Rough figures, taken from calculations and perturbed at random.

Approximate r²SCAN+rVV10 with HSE06 band edges predicts the conduction offset (film less substrate) for an orthorhombic SrCaGe(001)/rhombohedral Al2O3(0001) heterostructure to be about -1.07 eV.
In the case of F-43m AlAs(100) on R-3 La4Ti3O12(10-14), the valence offset (film less substrate) from approximate r²SCAN+rVV10 with HSE06 band edges is 3.60 eV.
The conduction offset (film less substrate) that approximate r²SCAN+rVV10 with HSE06 band edges assigns to a monoclinic B4C(010)/rhombohedral MgCN2(11-20) heterostructure is about 0.26 eV.
At the approximate r2SCAN level, the segregation energy (from the interior of Si0.5Ge0.5) for O as an interstitial at the interface of Si0.5Ge0.5 on Si(111) (0.65×10¹⁴ per cm²) (remark: the alloy is an ordered stand-in) is 0.07 eV.
